Estimates, from a fitted model

For each compound: ML-estimated C12 [GPa]; ML-estimated Debye temperature [K]
Mo3Sb4.2Ti2.8: 86 321
Fe0.05Ti0.95C0.95: 119 900
Ge0.92Sn0.08O2: 79 534
TiRu2: 190 372
B2GeMo5: 163 484
Ti5Ni3: 108 371
La0.23Sc0.77: 33.9 261
K3Tl2Zn2F9: 30.5 256
Rh0.4Fe0.6Sb: 80 293
CrCoNi0.99Au0.01: 156 482
YbFe4Co: 81 324
Zn0.74Fe0.18Mg0.08Al0.4Ga1.6O4: 152 572
AuFe3: 110 269
Cs9InBi6Cl30: 9.2 140
Cs2AgBi0.85Au0.15Cl6: 20.9 157
Mn2.43Ga0.47Ca0.12Al1.188Co0.792Si3O12: 104 647
Ga0.97In0.03P: 62 435
cubic Mo3Se7 (No. 229): 39.2 240
Sr4TmPSe2S6: 27.3 252
CaTlF3: 28.3 263
Ce0.92Dy0.08B4: 32.0 675
Ti0.95Mn0.05 (P63/mmc): 84 383
Ba3EuSiS6: 28.0 231
GaC: 105 537